trigonal RbBiSnCl₆ in P312, no. 149
functional: ML-r²SCAN with spin–orbit coupling
valence spin splitting: 16.75 meV

rhombohedral Cs₂Sr(CO₃)₂ in R-3m, no. 166
functional: ML-r²SCAN with spin–orbit coupling
valence spin splitting: 0.00 meV